ML-r2SCAN+rVV10 gives a (001) slab of tetragonal C2H3InO5 (space group I-42d) (from the bulk band edges) an ionization energy of 7.5 eV.
ML-HSE gives a (100) slab of monoclinic Mg3Pa2O8 (space group C2/c) (from the bulk band edges) an ionization energy of 7.0 eV.
ML-r²SCAN predicts that the (20-1) surface of Ba2Ru3O8 (space group C2/m) (from the bulk band edges) has an ionization energy of 3.3 eV.
ML-r2SCAN+U gives a (111) slab of monoclinic FeO (space group C2/m) (from the bulk band edges) an ionization energy of 4.0 eV.
ML-r2SCAN+U gives a (001) slab of triclinic Cs2Ni(H2P2O7)2·2H2O (space group P-1) (from the bulk band edges) an ionization energy of 7.1 eV.
ML-HSE predicts that a (112) slab of tetragonal CaTi4Sn3O12 (space group I4mm) (from the bulk band edges) has an ionization energy of 5.5 eV.
ML-r²SCAN predicts that the (100) surface of CdGeSiO5 (space group C2/c) (from the bulk band edges) has an ionization energy of 7.3 eV.
ML-HSE gives a (201) slab of orthorhombic SrLaGa3O7 (space group Cmm2) (from the bulk band edges) an ionization energy of 7.4 eV.
ML-HSE gives a (001) slab of tetragonal KNaLaBiO5 (space group P4/nmm) (from the bulk band edges) an ionization energy of 5.3 eV.
ML-HSE gives a (010) slab of orthorhombic Sc3GaO6 (space group Cmc21) (from the bulk band edges) an ionization energy of 8.4 eV.
ML-HSE predicts that a (11-23) slab of rhombohedral BaC6Te (space group R3c) (from the bulk band edges) has an ionization energy of 5.1 eV.
ML-r²SCAN gives a (01-13) slab of trigonal KScW2O8 (space group P-3m1) (from the bulk band edges) an ionization energy of 8.3 eV.
ML-r2SCAN+rVV10 predicts that a (20-1) slab of monoclinic Ti4H6DyFO6 (space group C2/m) (from the bulk band edges) (remark: 4f levels left out) has an ionization energy of 5.8 eV.
ML-HSE gives a (10-13) slab of trigonal CaMnGeTe2F2 (space group P-3m1) (from the bulk band edges) an ionization energy of 4.7 eV.
ML-HSE predicts that a (100) slab of orthorhombic Li3Ge6SbS11 (space group Pmn21) (from the bulk band edges) has an ionization energy of 5.7 eV.
ML-HSE predicts that the (001) surface of LiGaAs2Se7 (space group C2) (from the bulk band edges) has an ionization energy of 6.1 eV.
ML-r2SCAN+rVV10 gives a (331) slab of cubic NdOF (space group F-43m) (from the bulk band edges) (remark: 4f levels left out) an ionization energy of 6.2 eV.
ML-r²SCAN predicts that a (001) slab of monoclinic LaAl3Te6 (space group P21/m) (from the bulk band edges) has an ionization energy of 5.0 eV.
ML-r²SCAN predicts that a (100) slab of tetragonal KOsBeH7 (space group P4122) (from the bulk band edges) has an ionization energy of 6.0 eV.
ML-r²SCAN gives a (010) slab of monoclinic RbMnP2O7 (space group P21/c) (from the bulk band edges) an ionization energy of 6.5 eV.
ML-r2SCAN+rVV10 gives a (100) slab of orthorhombic Nd2Te3 (space group Pnma) (from the bulk band edges) (remark: 4f levels left out) an ionization energy of 5.3 eV.
ML-r2SCAN+rVV10 gives a (011) slab of orthorhombic Y2Se2O (space group Immm) (from the bulk band edges) an ionization energy of 5.8 eV.
ML-r2SCAN+rVV10 gives a (001) slab of monoclinic C14H16ZnP2O6S (space group C2/c) (from the bulk band edges) an ionization energy of 6.0 eV.
ML-HSE gives a (11-2) slab of triclinic SrTeS4 (space group P-1) (from the bulk band edges) an ionization energy of 5.6 eV.
ML-r2SCAN+U gives a (100) slab of orthorhombic NiVNbO6 (space group Pbcn) (from the bulk band edges) an ionization energy of 8.1 eV.
ML-r²SCAN gives the (101) surface of Ba2CuWO6 (space group I4/mmm) (from the bulk band edges) an ionization energy of 4.6 eV.
ML-r²SCAN predicts that a (110) slab of tetragonal CdGeN2 (space group I-42d) (from the bulk band edges) has an ionization energy of 6.0 eV.
ML-HSE predicts that the (100) surface of Ca2Ge (space group Pnma) (from the bulk band edges) has an ionization energy of 2.4 eV.
ML-HSE predicts that a (120) slab of orthorhombic In4S3 (space group Pnnm) (from the bulk band edges) has an ionization energy of 5.1 eV.
ML-r2SCAN+rVV10 gives a (11-1) slab of monoclinic Ba3Ge2As4 (space group C2/c) (from the bulk band edges) an ionization energy of 3.4 eV.
ML-r2SCAN+rVV10 gives the (110) surface of Mn3Al4NiAg4Te12 (space group Cm) (from the bulk band edges) an ionization energy of 5.2 eV.
ML-HSE gives the (001) surface of Cs6InSb3 (space group P21/m) (from the bulk band edges) an ionization energy of 2.1 eV.